Machine-learning estimates, not calculations

P6_3/mmc ZrNi3(0001) on a P-62m tantalum nitride (10-10) substrate
functional: estimated r2SCAN+rVV10
work of separation: 3.96 J/m²

I4/m Hf5Te4(110) on a P4/mbm Mo3B2(100) substrate
functional: estimated r2SCAN+rVV10
work of separation: 2.47 J/m²

I4/mmm HfH2(112) on Pnma Ca2SiO4(110)
functional: estimated r2SCAN+rVV10
remark: this method failed a lab check: work of separation
work of separation: 0.91 J/m²

Pnnm nickel diantimonide (101) on a Pm-3m cesium lead chloride (100) substrate
functional: estimated r2SCAN+rVV10
remark: this method failed a lab check: work of separation
work of separation: 0.38 J/m²

I4/mmm Ca4Sb2O(001) on P42/mnm MgTa2O6(100)
functional: estimated r2SCAN+rVV10
work of separation: 0.89 J/m²

I-42d silica(001) on a Fd-3m gadolinium titanate (100) substrate
functional: estimated r2SCAN+rVV10
work of separation: 2.06 J/m²

C2 Ni5Ge3(100) on a F-43m boron phosphide (110) substrate
functional: estimated r2SCAN+rVV10
remark: this method failed a lab check: work of separation
work of separation: 2.52 J/m²

Fm-3m KI(100) on Fm-3m RbH(100)
functional: estimated r2SCAN+rVV10
work of separation: 0.18 J/m²

I4/mcm Zr2Ni(101) on a P6/mmm CoSn(10-10) substrate
functional: estimated r2SCAN+rVV10
work of separation: 3.43 J/m²

P6_3/mcm Nb5N6(10-12) on a Pbcn ditungsten carbide (010) substrate
functional: estimated r2SCAN+rVV10
work of separation: 3.61 J/m²

I4/mcm Ni2B(101) on P-3m1 SrZn2P2(10-11)
functional: estimated r2SCAN+rVV10
remark: this method failed a lab check: work of separation
work of separation: 2.19 J/m²

P63/mmc NiSb(0001) on Pm-3m MgAu(111)
functional: estimated r2SCAN+rVV10
work of separation: 2.44 J/m²